# Surrogate-model predictions for real and hypothetical materials (not simulated directly)

| crystal | symmetry | method | hole effective mass [m_e] |
|---|---|---|---|
| Cs2TeI6 | P4/mnc | ML-r2SCAN+rVV10 | 1.3 |
| ZrTa2Sb9Br8O16 | P1 | ML-r2SCAN meta-GGA | 11 |